Surrogate-model predictions

[ML-r2SCAN+rVV10] Cmcm BaPdS2(110) on R-3m RbDyO2(10-14): work per unit area to separate the interface into two free surfaces = 0.56 J/m^2
[ML-r2SCAN+rVV10] Cu3Al (100)/B6O (10-11) stack (remark: this method failed a lab check: work of separation): work per unit area to separate the interface into two free surfaces = 3.09 J/m^2
[ML-r2SCAN+rVV10] Ta2C (10-10)/CaNb2O6 (100) stack (remark: this method failed a lab check: work of separation): work per unit area to separate the interface into two free surfaces = 1.98 J/m^2
[ML-r2SCAN+rVV10] Nb2C (201)/Pb (111) stack: work per unit area to separate the interface into two free surfaces = 2.37 J/m^2
[ML-r2SCAN+rVV10] P63/mmc RhTe(10-10) on Fm-3m PbS(110) (remark: this method failed a lab check: work of separation): work per unit area to separate the interface into two free surfaces = 0.71 J/m^2
[ML-r2SCAN+rVV10] hexagonal NbN (10-11)/PdGe (011) stack: work per unit area to separate the interface into two free surfaces = 2.77 J/m^2
[ML-r2SCAN+rVV10] WS2 (0001)/Ge4As2Te7 (0001) stack: work per unit area to separate the interface into two free surfaces = 0.29 J/m^2
[ML-r2SCAN+rVV10] AgGaTe2 (110)/AgAlTe2 (110) stack: work per unit area to separate the interface into two free surfaces = 0.83 J/m^2